# A fitted model's guesses for real and hypothetical materials

crystal	symmetry	theory	electronic DOS at the Fermi energy [per eV per atom]
Pd3VO4	I-42m	ML-r2SCAN	0.327
Ti3NiCo2SrB2	Amm2	ML-r2SCAN	0.524
BiAu2	Cmcm	ML-r²SCAN+rVV10	0.366
Sc5GaTe5	C2/m	ML-r²SCAN+rVV10	0.137
Mn3Rh9C4	P1	ML-r2SCAN	0.580
Li3Zr5ScCu6Ru17	C2/m	ML-r2SCAN	0.72
Sb3PtGa3	C2/m	ML-r2SCAN	0.244
Y3ZrGa5	P6_3/mcm	ML-r²SCAN+rVV10	0.503
La11Ta4Pd9	Cmmm	ML-r2SCAN	0.80
HfZr2Ga9	R3m	ML-r2SCAN	0.323
YbHfInGa	P4mm	ML-r2SCAN	0.77
YMgIr	P-62m	ML-r2SCAN	0.421
La12Mn2ReSb4Mo2	P-1	ML-r²SCAN+rVV10	0.677
Ti3In2AgSe6	P-6m2	ML-r2SCAN	0.418
ZrNi2Cu	P4/mmm	ML-r2SCAN	0.545
TiRuPt	Amm2	ML-r2SCAN	0.72
Ca3AgPd6Ge4	P-43m	ML-r2SCAN	0.471
RhPt2Cu5	I4/mmm	ML-r2SCAN	0.704
Nb3SnAs2	P63/mmc	ML-r2SCAN	0.598
La2Pt2Ge	P4/mbm	ML-r2SCAN	0.502
LaMgZrGa2Au3	P3m1	ML-r2SCAN	0.400
Y3IrSi2	Pnma	ML-r2SCAN	0.475
Sc18Nb5Co9Ni7	Pmn21	ML-r2SCAN	0.644
Au2MgGe	Fm-3m	ML-r2SCAN	0.282